These calculated values have been blurred a little, so none is exact

With approximate HSE06, we obtain for an Al_Zr substitution paired with Y at a Hf site in Hf0.5Zr0.5O2 in hafnia's polar orthorhombic form, with Hf and Zr in alternate (001) planes a binding energy (positive if they attract) (Al_Zr(0) + Y_Hf(0) → Al_Zr–Y_Hf(0)) of 1.37 eV. With approximate HSE06, we obtain for F in place of one O atom paired with substitutional N on the O sublattice in rutile SnO2 a binding energy (positive if they attract) (between neutral defects) of 1.59 eV. With approximate HSE06, we obtain for the F_O-V_Si complex in quartz (SiO2) (space group P3221) (remark: v_Si(-3) may not be converged) a binding energy for F_O(+1) + v_Si(-3) → F_O–v_Si(-2) of 5.78 eV. With approximate HSE06, we obtain for a single P atom replacing C paired with P on the C sublattice at nearest-neighbour distance in 4H-SiC (space group P63mc) a binding energy with pair and constituents neutral of -0.41 eV. With approximate HSE06, we obtain for a nearest-neighbor pair of Li in place of one Zn atom and Li at a Zn site in wurtzite ZnO (space group P63mc) (remark: a level of Li_Zn(0) may be missing; Li_Zn probably holds its hole too weakly here) a binding energy when E_F lies at the valence band's top of 0.35 eV. With approximate HSE06, we obtain for a vacant Si site beside a C atom occupying a Si site in SiGe, ordered as zinc blende (the real alloy is random) (remark: C_Si–v_Si can rearrange into a lower defect; C_Si(0) can rearrange into a lower defect) a binding energy (positive if they attract) (Fermi level at the valence band's top) of -0.06 eV. Calculations on an extra, interstitial H atom paired with a H atom at an interstitial site in cubic Sc2O3 (space group Ia-3) with approximate HSE06 yield a binding energy associated with H_i(+1) + H_i(+1) → H_i–H_i(+2) of -0.2 eV. With approximate HSE06, we obtain for substitutional iron on the titanium sublattice next to a vacant oxygen site in antiferrodistortive SrTiO3 (remark: sensitive to the host's soft mode; the perfect host can distort, which the reference lacks) an association energy for Fe_Ti(-2) + v_O(+2) → Fe_Ti–v_O(0) of 0.44 eV. Calculations on a single F atom replacing O as a nearest neighbour of a single P atom replacing Ge in quartz-type GeO2 with approximate HSE06 yield a binding energy (positive if they attract) (F_O(+1) + P_Ge(+1) → F_O–P_Ge(+2)) of -0.72 eV. With approximate HSE06, we obtain for a complex of the N_O substitutional defect and a single B atom replacing Si at nearest-neighbour separation in sinoite (Si2N2O) an energy released by the reaction B_Si(-1) + N_O(-1) → B_Si–N_O(-2) of -1.48 eV. Calculations on the O_S-P_S pair in 2H-MoS2 (space group P63/mmc) with approximate HSE06 yield a binding energy for E_F pinned at the valence band's top of 0.08 eV. With approximate HSE06, we obtain for C at an O site paired with a F atom at an interstitial site in bixbyite In2O3 (remark: C_O–F_i(+3) can rearrange into a lower defect; C_O–F_i(+3) may not be converged; C_O(+6) may not be converged; F_i can rearrange into a lower defect) an equilibrium binding energy at mid-gap of 1.28 eV. With approximate HSE06, we obtain for the nearest-neighbour configuration of In on the Ga sublattice and the In-on-Ga substitution in monoclinic Ga2O3 a neutral complex dissociation energy of 0.53 eV. With approximate HSE06, we obtain for a nearest-neighbor pair of interstitial Li and In at a Si site in diamond cubic Si (space group Fd-3m) a binding energy of the pair in charge state 0 of 0.58 eV. Calculations on the F_O-V_Al complex in θ-Al2O3 with approximate HSE06 yield a binding energy for all-neutral constituents of 6.74 eV. Calculations on Al on Zr's site next to Ta on Zr's site in monoclinic ZrO2 with approximate HSE06 (remark: the host may rearrange around Al_Zr–Ta_Zr(+2); the host may rearrange around Al_Zr(+1)) yield a pair binding energy (Al_Zr(+1) + Ta_Zr(+1) → Al_Zr–Ta_Zr(+2)) of 0.49 eV. Calculations on the nearest-neighbour pair of C on the P sublattice and a vacancy left by a missing In atom in cubic InP (space group F-43m) with approximate HSE06 (remark: C_P–v_In can rearrange into a lower defect; v_In can rearrange into a lower defect) yield a binding energy for C_P(-1) + v_In(-2) → C_P–v_In(-3) of -0.45 eV. With approximate HSE06, we obtain for the Sc_Ga-V_Ga pair in alpha-GaN (remark: Sc_Ga–v_Ga can rearrange into a lower defect) a binding energy for E_F pinned at the conduction band's bottom of 0.44 eV. Calculations on Sn at a site normally held by Ga next to H at an interstitial site in InGaZnO4 (space group P2/m) (an ordered alloy) with approximate HSE06 yield a binding energy (positive if they attract) (Fermi level at mid-gap) of -0.68 eV. With approximate HSE06, we obtain for Ca on the Hf site paired with Mg on the Hf site in monoclinic HfO2 (space group P21/c) (remark: Ca_Hf–Mg_Hf(-4) may not be converged) a binding energy (Fermi level at mid-gap) of -0.55 eV. With approximate HSE06, we obtain for C on B's site next to N on B's site in hexagonal BN a reaction energy gain for C_B(+1) + N_B(0) → C_B–N_B(+1) of -0.19 eV. With approximate HSE06, we obtain for the first-neighbour pair formed by the O interstitial and the F interstitial in diamond-cubic Ge an association energy for F_i(+1) + O_i(0) → F_i–O_i(+1) of 0.82 eV. With approximate HSE06, we obtain for a nearest-neighbor pair of Zn at a Ga site and substitutional B on the Ga sublattice in zinc-blende GaAs a binding energy (positive if they attract) (B_Ga(0) + Zn_Ga(-1) → B_Ga–Zn_Ga(-1)) of -0.5 eV. With approximate HSE06, we obtain for a nearest-neighbor pair of aluminum in place of one zinc atom and aluminum replacing a zinc atom in zinc-blende ZnS a pair binding energy for a Fermi level at the valence band's top of -0.77 eV.